# Learned estimates of DFT results for materials that may not exist

ML-r2SCAN+rVV10 with HSE06 band edges run on interface between Pd(111) and LaPO4(010) finished: Ec − EF at the interface = 4.29 eV
ML-r2SCAN+rVV10 with HSE06 band edges run on Cu(001) on BaF2(110) (fluorite structure) finished: Ec − EF at the interface = 3.67 eV
ML-r2SCAN+rVV10 with HSE06 band edges run on interface between Cu(001) and rutile-structured TiO2(110) finished: Ec − EF at the interface = 0.46 eV
ML-r2SCAN+rVV10 with HSE06 band edges run on interface between La(111) and Y2SiO5(001) finished: Ec − EF at the interface = 1.96 eV